# Surrogate-model predictions for real and hypothetical materials

When monolayer tin diselenide contacted by rhodium ditelluride is calculated with ML-r2SCAN+rVV10 with HSE06 band edges (remark: this method failed a lab check), the φBn is 0.17 eV. We ran ML-DFT-r2SCAN on the PdGa/CdZnTe₂(110) contact and found that its areal energy density of the interface is 0.89 J m⁻². We ran ML-r2SCAN+rVV10 with HSE06 band edges on monolayer MoSSe (S side down) contacted by iron(100) (remark: this method failed a lab check) and found that its φBn is 0.54 eV. We ran ML-r2SCAN+rVV10 on La3SnS6 [Cmc21] and found that its shear modulus is 20.0 GPa. When R-3 NiTiO3(0001) on P213 OsSi(110) is calculated with ML-r2SCAN+rVV10 with HSE06 band edges, the valence band offset Ev(NiTiO₃) − Ev(OsSi) is -2.86 eV. When trigonal NaMgZnGa₃F₁₂ [P3̄1c] is calculated with ML-DFT-r2SCAN (remark: without LO-TO splitting), the top zone-centre optical mode is 582 1/cm. When monoclinic BaCoGe₂O₆ (1 1 1̄) [C2/c] (from the bulk band edges) is calculated with ML-r2SCAN+U, the VBM depth below vacuum is 5.39 eV. When Pb(CO3)2 [Pa-3] is calculated with ML-r2SCAN, averaged at 300 K, over all directions, the mean hole effective mass mh* is 4.7 m₀.